| Formula | Method | Remark | Work of separation [J m-2] |
|---|---|---|---|
| Cu<sub>3</sub>Au(111) deposited on W-terminated WC(0001) | ML-r²SCAN+rVV10 | this method failed a lab check | 3.97 |
| Cr(110) deposited on TaC(110) | ML-r²SCAN+rVV10 | this method failed a lab check | 4.69 |